Cr deposited on InP (110) | ML-r²SCAN | interfacial energy 1.16 J/m2
CaSn3 deposited on GaP (110) | ML-r²SCAN | interfacial energy 0.29 J/m2
Ir2P deposited on In2AsP (001) | ML-r²SCAN | interfacial energy 0.82 J/m2
CoGa deposited on β-Ga2O3 (001) | ML-r²SCAN | interfacial energy 1.25 J/m2
Ca2N deposited on Si (111) | ML-r²SCAN | interfacial energy -0.04 J/m2
LaCu2 deposited on ZnO (10-10) | ML-r²SCAN | interfacial energy -2.82 J/m2
Pt3Zn on diamond(110) | ML-r²SCAN | interfacial energy 4.28 J/m2
ScIr on β-Ga2O3(100) | ML-r²SCAN | interfacial energy -2.31 J/m2
YTe deposited on InGaP2 (110) | ML-r²SCAN | interfacial energy -0.20 J/m2
WGe2 deposited on CdSe (0001) | ML-r²SCAN | interfacial energy 1.22 J/m2
TaN deposited on GaN (10-10) | ML-r²SCAN | interfacial energy -0.83 J/m2
V3Ir deposited on Ga2AsP (001) | ML-r²SCAN | interfacial energy 1.10 J/m2